According to ML-HSE06 with spin–orbit coupling, the In0.3125Al0.6875As0.375P0.625–Al0.375Ga0.625As heterointerface, pseudomorphic on In0.125Ga0.875As(001) (remark: this method failed a lab check) has an electron barrier from the first layer into the second of 0.15 eV.
According to ML-r2SCAN, rhombohedral Y2MgHfO6 (space group R3) has an electron effective mass of 0.98 m_e.
According to ML-r2SCAN, orthorhombic HoV2In2Co (space group Pnnm) has a formation energy of -0.21 eV/atom.
At the ML-HSE06 with spin–orbit coupling level, the AlAs0.375P0.625–Al0.25Ga0.75P heterointerface, pseudomorphic on Si0.75Ge0.25(001) (remark: this method failed a lab check) shows a hole barrier from the first layer into the second of -0.25 eV.
According to ML-r²SCAN+rVV10 with HSE06 band edges, the K self-interstitial (K_i) in orthorhombic Fr2KSb (space group Pmn21) (remark: further charges may be stable) has a transition level above valence band (0/-1) of 1.04 eV.
At the ML-r2SCAN level, the Ti2AlC/α-Ga2O3 (0001) interface shows an interface energy of -4.25 J/m².
According to ML-HSE06, the (101) surface plane of tetragonal Mg4SnSi (space group P4/mmm) (from the bulk band edges) has an ionization potential of 3.30 eV.
At the ML-HSE06 level, cubic Pt2CuSb (space group Fm-3m) shows an estimated band gap of 0.00 eV.